Crystal & Functional & Remark & Unrelaxed work of separation [J/m²] \\
\hline
film of Cd$_3$Zr on ZrO$_2$, interfacial oxygen 4.5 nm⁻² & ML-DFT-r2SCAN & a learned potential made the glass & 3.53 \\
film of Zn$_3$Hf on Al$_2$O$_3$ & ML-DFT-r2SCAN & a learned potential made the glass & 1.17 \\
crystalline MoAlC2 on amorphous HfO2 & ML-DFT-r2SCAN & a learned potential made the glass & 2.41 \\
film of Mn$_3$W on ZrO$_2$ & ML-DFT-r2SCAN & a learned potential made the glass & 3.02 \\